A fitted model's guesses

[ML-HSE06 hybrid DFT] orthorhombic Be(NO₃)(OH)·H₂O (space group Pbca): predicted band gap = 5.7 eV
[ML-HSE06 hybrid DFT] monoclinic K₈Na₄Tl₄Au₂S₁₅ (space group Cc): predicted band gap = 2.2 eV
[ML-evGW0] monoclinic Sb₅As₃P₂ (space group C2): predicted band gap = 0.5 eV
[ML-HSE06 hybrid DFT] hexagonal Na₅AuP₂ (space group P6₃/mmc): predicted band gap = 1.1 eV
[an ML model of an optimally tuned hybrid with spin-orbit coupling] orthorhombic BaSbS₂F (space group Pca2₁): predicted band gap = 2.2 eV
[ML-HSE06 hybrid DFT] triclinic CoPtGa₂O₆ (space group P1̄): predicted band gap = 2.8 eV
[ML-HSE06 hybrid DFT] triclinic C₅H₅AuClNO (space group P1̄): predicted band gap = 3.5 eV
[ML-HSE06 hybrid DFT] monoclinic CsSc₂Zr₂N₅ (space group P2₁/m): predicted band gap = 1.7 eV
[an ML model of an optimally tuned hybrid with spin-orbit coupling] trigonal MgBe₂N₂ (space group P3̄m1): predicted band gap = 6.3 eV
[ML-PBE0] triclinic Ba₂I₃F₁₃ (space group P1̄): predicted band gap = 5.5 eV
[an ML model of an optimally tuned hybrid with spin-orbit coupling] hexagonal In₆Se₇S₂ (space group P6₃mc): predicted band gap = 1.2 eV
[ML-HSE06 hybrid DFT] C3N (space group C2/m): predicted band gap = 0.5 eV
[ML-HSE06 hybrid DFT] Pd2AuF6 (space group C2/m): predicted band gap = 1.8 eV
[an ML model of an optimally tuned hybrid with spin-orbit coupling] tetragonal ordered In₀.₈Al₀.₂N (space group I4̄m2): predicted band gap = 1.2 eV
[ML-DD-r²SCANH with spin-orbit coupling] orthorhombic Sr₃SbN (space group Cccm): predicted band gap = 1.3 eV
[ML-GW (G0W0 from r²SCAN)] cubic MnSc₂O₄ (space group Fd3̄m): predicted band gap = 4.5 eV
[ML-HSE06+D3] (NO2)8(AsClF5)(AsF6)7 (space group Amm2): predicted band gap = 3.9 eV
[ML-HSE06 hybrid DFT] monoclinic Ca₂SrTe₃ (space group P2₁/c): predicted band gap = 2.4 eV
[ML-HSE06 hybrid DFT] monoclinic MgGa₃F₇ (space group C2): predicted band gap = 4.3 eV
[ML-HSE06 hybrid DFT] rhombohedral SrLuAlHfO₆ (space group R3): predicted band gap = 6.6 eV
[ML-DD-r²SCANH with spin-orbit coupling] monoclinic Ca₂Ta₃Ti₈As₃O₃₁ (space group Pc): predicted band gap = 4.1 eV
[ML-HSE06 hybrid DFT] tetragonal LiBS₂O₈ (space group P4̄): predicted band gap = 8.9 eV
[ML-DD-r²SCANH with spin-orbit coupling] SrLaAgTe3 (space group Cmcm): predicted band gap = 1.7 eV
[ML-HSE06 hybrid DFT] K2Na5In4AgI12 (space group Pnma): predicted band gap = 2.8 eV